{"compound": "MnGaAs", "space_group": "F-43m", "system": "(111) surface", "method": "ML-RPBE", "ΔE_OH* (RPBE) [eV]": -0.25}
{"compound": "Zr2Ga6O11F", "space_group": "P1", "method": "ML-HSE06", "predicted E_gap [eV]": 2.63}
{"compound": "In0.8125Al0.1875As0.8125P0.1875/InxGa1−xAs (x = 0.6875) interface, strained to InP (001)", "method": "ML-HSE06 + SOC", "remark": "this method failed a lab check", "ΔE_v (first layer relative to the second layer) [eV]": -0.16}
{"compound": "largely disordered HfRu/ZrO2, interfacial oxygen 2 nm⁻²", "method": "ML-r2SCAN", "remark": "a learned potential made the glass", "work of separation W_sep without relaxation [J m-2]": 4.42}